# ML estimates for materials that may not exist (not calculations)

Q: What does ML-r2SCAN with HSE06's shift give for Ga0.46Lu0.32B0.22O1.5 glass (remark: a learned potential made the glass; this method failed a lab check)?
A: The estimated optical band gap (Tauc) is 4.48 eV.

Q: What does ML-DFT-HSE06 give for BiP [F-43m, cubic]?
A: The estimated energy gap is 0.42 eV.

Task: estimate the ML-DFT-r2SCAN result for Zr2Ga/AlP(001).
Answer: specific interfacial energy -0.02 J/m^2

Q: What does ML-DFT-PBEsol give for Sc6NiAs3Se7 [P4/mmm]?
A: The K_0 is 85 GPa.